Estimated by a model fitted to DFT

When Si on Hf's site next to interstitial C in monoclinic HfO2 in P21/c is calculated with surrogate HSE, the binding energy (Si_Hf^2- + C_i^2- → (Si_Hf-C_i)^4-, positive means attraction) is 0.85 eV.